* 58.5Al₂O₃·30.2La₂O₃·11.3SiO₂ glass: ML-DFT-r2SCAN (remark: a learned potential made the glass) static dielectric constant 13.5